Estimates, from a fitted model

For each compound: ML-estimated volume per atom [Å³ per atom]; ML-estimated total thermal conductivity [W/(m K)]; ML-estimated Debye temperature Θ_D [K]; ML-estimated bulk modulus B [gigapascals]; ML-estimated polycrystalline shear modulus [GPa]
H2Eu1.76K0.24Nb3O10 is 12.36 1.73 419 116 59
niobium nickel sulfide NbNiS3 is 17.26 2.79 296 52 32
Ho2Se4SO14 is 14.40 1.34 283 41.3 22
GeFeC3NO4 is 17.07 4.88 297 30.2 14
RbBaPO4 is 16.27 1.54 309 53 25
Rb2ZrSi3O9 is 14.75 2.11 482 72 45
lanthanum chromium arsenide LaCrAs is 21.8 3.09 266 75 36
ErSClO3 is 17.87 2.59 257 40.6 19
SbNO is 17.89 5.9 232 27.8 19
orthorhombic Eu2C5N8 (Pmn21) is 13.31 6.6 352 57 30
rhombohedral sodium beryllium arsenide Na4BeAs2 (R-3m) is 25.2 2.36 269 25.2 13
K2SiTe4Hg is 33.1 0.54 136 18.3 9
La3Si3FO10 is 13.47 2.19 468 122 52
CaSi4As3 is 21.9 5.3 351 60 37
gadolinium manganese gold phosphide Gd2Mn3Au9P7 is 17.74 3.18 202 109 33
Na5ScC4O12 is 11.93 1.74 443 44.4 24